Estimates for ideal, clean interfaces

At the ML-r2SCAN+rVV10 level, a BiInO$_{3}$(100) [Pna2$_{1}$]/SrSnO$_{3}$(010) [Pnma] junction shows a work of separation (WoS) of 1.41 J/m².
At the ML-r2SCAN+rVV10 level, a SrMg(100) [Pm$\bar{3}$m]/SrCaGe(001) [Pnma] junction (remark: this method failed a lab check: work of separation) shows a work of separation (WoS) of 1.06 J/m².
At the ML-r2SCAN+rVV10 level, C2/m Ni3Sn4(20-1) on Cmcm Fe3Al2Si4(001) shows a work of separation (WoS) of 2.79 J/m².
At the ML-r2SCAN+rVV10 level, a GdAlO$_{3}$(100) [Pnma]/K$_{2}$S(110) [Fm$\bar{3}$m] junction shows a work of separation (WoS) of 0.97 J/m².
At the ML-r2SCAN+rVV10 level, a Mo$_{5}$Si$_{3}$(100) [I4/mcm]/V$_{3}$S(110) [I$\bar{4}$2m] junction shows a work of separation (WoS) of 4.22 J/m².
At the ML-r2SCAN+rVV10 level, a FeNi(101) [P4/mmm]/MnIr(110) [P4/mmm] junction shows a work of separation (WoS) of 4.36 J/m².
According to ML-r2SCAN+rVV10, a Cu$_{3}$NbS$_{4}$(100) [P$\bar{4}$3m]/MgO(100) [Fm$\bar{3}$m] junction has a work of separation (WoS) of 0.67 J/m².
According to ML-r2SCAN+rVV10, a PdGe(111) [Pnma]/NbC(100) [Fm$\bar{3}$m] junction has a work of separation (WoS) of 1.69 J/m².